Surrogate-model predictions

At the ML-r²SCAN+rVV10 level, the orthorhombic Ru5Si3 (010)/trigonal MgAl2C2 (10-11) interface (remark: this method failed a lab check: work of separation) shows a work per unit area to separate the interface into two free surfaces of 2.6 J m⁻². According to ML-r²SCAN+rVV10, P4mm BaTiO3(100) on I4mm BaSrTi2O6(110) [perovskite (100)] has a work per unit area to separate the interface into two free surfaces of 2.7 J m⁻². At the ML-r²SCAN+rVV10 level, the monoclinic TaSb2 (001)/half-Heusler YNiSb (110) interface (remark: this method failed a lab check: work of separation) shows a work per unit area to separate the interface into two free surfaces of 2.3 J m⁻². At the ML-r²SCAN+rVV10 level, the rhombohedral LiPb (10-11)/rhombohedral KBrO3 (11-20) interface (remark: this method failed a lab check: work of separation) shows a work per unit area to separate the interface into two free surfaces of 1 J m⁻². At the ML-r²SCAN+rVV10 level, the body-centered cubic Nb (110)/half-Heusler TmNiSb (100) interface (remark: this method failed a lab check: work of separation) shows a work per unit area to separate the interface into two free surfaces of 2.9 J m⁻². At the ML-r²SCAN+rVV10 level, the B1 MgO (100)/cubic perovskite RbGeI3 (100) interface shows a work per unit area to separate the interface into two free surfaces of 0.2 J m⁻². At the ML-r²SCAN+rVV10 level, P63/mmc WB2(0001) on Fd-3m LuIr2(111) shows a work per unit area to separate the interface into two free surfaces of 5.9 J m⁻². At the ML-r²SCAN+rVV10 level, the hexagonal close-packed Os (0001)/cubic GeTe (111) interface (remark: this method failed a lab check: work of separation) shows a work per unit area to separate the interface into two free surfaces of 1.9 J m⁻². At the ML-r²SCAN+rVV10 level, the cubic ScSe (100)/cubic Na2Se (110) interface (remark: this method failed a lab check: work of separation) shows a work per unit area to separate the interface into two free surfaces of 0.4 J m⁻². According to ML-r²SCAN+rVV10, the trigonal BaMg2Bi2 (0001)/hexagonal CdSe (0001)A interface has a work per unit area to separate the interface into two free surfaces of 1 J m⁻². According to ML-r²SCAN+rVV10, Pm-3m ScPt3(100) on Fd-3m YPt2(110) has a work per unit area to separate the interface into two free surfaces of 3.5 J m⁻². At the ML-r²SCAN+rVV10 level, I4/mmm NbPd3(101) on P63/mmc Mg(10-10) shows a work per unit area to separate the interface into two free surfaces of 3.1 J m⁻². According to ML-r²SCAN+rVV10, the hexagonal TaSi2 (10-10)/hexagonal TiSe (10-10) interface has a work per unit area to separate the interface into two free surfaces of 1.8 J m⁻². According to ML-r²SCAN+rVV10, the tetragonal FePt (101)/cubic YB12 (111) interface has a work per unit area to separate the interface into two free surfaces of 4.9 J m⁻². At the ML-r²SCAN+rVV10 level, the cubic CoSi (110)/hexagonal Co (10-11) interface shows a work per unit area to separate the interface into two free surfaces of 3.9 J m⁻². According to ML-r²SCAN+rVV10, the ε-Cu15Si4 (100)/cubic PbS (100) interface (remark: this method failed a lab check: work of separation) has a work per unit area to separate the interface into two free surfaces of 1.3 J m⁻². According to ML-r²SCAN+rVV10, the orthorhombic Pd2B (110)/hexagonal Ti2GaC (10-10) interface has a work per unit area to separate the interface into two free surfaces of 2.5 J m⁻². According to ML-r²SCAN+rVV10, the orthorhombic TiSi (210)/hexagonal close-packed Os (0001) interface has a work per unit area to separate the interface into two free surfaces of 4.6 J m⁻². At the ML-r²SCAN+rVV10 level, the cubic GaSb (100)/orthorhombic GeS (100) interface shows a work per unit area to separate the interface into two free surfaces of 0.4 J m⁻². According to ML-r²SCAN+rVV10, Bi(0001) on LiYF4(112) (scheelite structure) (remark: this method failed a lab check: a work of adhesion's change between two substrates) has a reversible work per unit area to separate the interface into two free surfaces of 0.2 J m⁻². According to ML-r²SCAN+rVV10, the cubic LaPb3 (100)/monoclinic MoO2 (010) interface has a work per unit area to separate the interface into two free surfaces of 1.7 J m⁻². At the ML-r²SCAN+rVV10 level, I4/mmm SrGa4(112) on P6/mmm BaAg5(10-10) shows a work per unit area to separate the interface into two free surfaces of 1.4 J m⁻². At the ML-r²SCAN+rVV10 level, the cubic FeS2 (100)/cubic BaZrO3 (100) interface shows a work per unit area to separate the interface into two free surfaces of 0.6 J m⁻². According to ML-r²SCAN+rVV10, P4/mmm TaRu(110) on Fd-3m C(111) (remark: this method failed a lab check: work of separation) has a work per unit area to separate the interface into two free surfaces of 6.1 J m⁻².